Estimates for ideal, clean interfaces

ZrN(100) [Fm3̄m]/LaPb₃(110) [Pm3̄m] by surrogate r²SCAN+rVV10 → work per unit area to separate the interface into two free surfaces 1.22 J m⁻²
NiF₂(100) [P4₂/mnm]/BN(110) [F4̄3m] by surrogate r²SCAN+rVV10 → work per unit area to separate the interface into two free surfaces 0.97 J m⁻²
Ni₃N(112̄1) [P6₃22]/Ti₂GaC(0001) [P6₃/mmc] by surrogate r²SCAN+rVV10 → work per unit area to separate the interface into two free surfaces 5.48 J m⁻²
Fd-3m C(110) on Pbcn Rh2O3(100) by surrogate r²SCAN+rVV10 → work per unit area to separate the interface into two free surfaces 3.16 J m⁻²